Task: estimate the ML-DFT-HSE06 result for amorphous Ga–S (30 at.% Ga and 70 at.% S) (remark: a learned potential made the glass).
Answer: predicted gap without tail states 2.59 eV